Estimated by a model fitted to DFT

ML-HSE06 gives a pair made of a Si-for-Ga substitution and vanadium in an interstitial position in AsGa a complex binding energy ((Si$_\text{Ga}$–vanadium$_\text{i}$)$^{0}$ formed from Si$_\text{Ga}^{+1}$ + vanadium$_\text{i}^{0}$ + e⁻, energy released on pairing) of 0.31 eV. ML-estimated HSE06 predicts that the first-neighbour pair formed by Li substituting for Al and one Be atom in place of a host Al atom in θ-Al2O3 has an energy lowering upon pairing, Be_Al(-1) + Li_Al(0) → Be_Al–Li_Al(-1) of 0.53 eV. ML-estimated HSE06 predicts that Y on the Mo site beside substitutional Ta on the Mo sublattice in bulk 2H-MoS2 has a binding energy (positive if they attract) (Ta_Mo(-1) + Y_Mo(-2) → Ta_Mo–Y_Mo(-3)) of -0.87 eV. ML-HSE06 gives the Be interstitial as a nearest neighbour of Si substituting for B in bulk hexagonal BN a charge-neutral pair binding energy of 1.44 eV. surrogate HSE06 gives the nearest-neighbour configuration of the Mo_Ga substitutional defect and Sn occupying one Ga site in β-Ga2O3 a binding energy with the Fermi level at the conduction band's bottom of -0.03 eV. surrogate HSE06 predicts that C on O's site next to I on O's site in low quartz (SiO2) has a E_B (neutral) of 3.34 eV. surrogate HSE06 gives a complex of an extra Na atom between lattice sites and the F_i defect at nearest-neighbour separation in 4H-SiC (P63mc) a pair binding energy for a Fermi level at the valence band's top of 0.13 eV. ML-estimated HSE06 gives a complex of Sc at a Si site and an extra, interstitial Si atom in diamond cubic Si (Fd-3m) a complex binding energy with E_F at the valence band's top of 1.79 eV. ML-HSE06 predicts that substitutional Mo on the Hf site in the first coordination shell of W substituting for Hf in HfO2 (Pca21) has a complex binding energy for total charge 0 of 0.15 eV. ML-predicted HSE06 predicts that the 1NN complex of Fe on the Zr sublattice with the Y_Hf substitutional defect in HfZrO4 (Pc) (an ordered alloy) has a pair binding energy at total charge -5 of -0.37 eV. ML-estimated HSE06 gives Ag in place of one Ga atom next to Si at an In site in In0.5Ga0.5As, with In and Ga in alternate (001) planes (the real alloy is mostly random) an energy gain upon Ag_Ga(-1) + Si_In(+1) → Ag_Ga–Si_In(0) of 0.49 eV. surrogate HSE06 gives a single B atom replacing Ga in the first coordination shell of interstitial Fe in wurtzite GaN (P63mc) a neutral-state association energy of 0.79 eV.